compound, theory, remark, Schottky barrier Φn [eV]
AlInP2(001) [zincblende (100)] covered by titanium(0001), ML-r²SCAN+rVV10 with HSE06 band edges, this method failed a lab check, 1.0
Pnnm CuSe2(001) on Pmn21 Ag3PS4(110), ML-r²SCAN+rVV10 with HSE06 band edges, this method failed a lab check, 1.7